| crystal | space group | case | functional | mean in-plane tensile surface stress [N/m] |
|---|---|---|---|---|
| Sr3MoO6 | R-3 | (21-34) surface | ML-r2SCAN | 0.2 |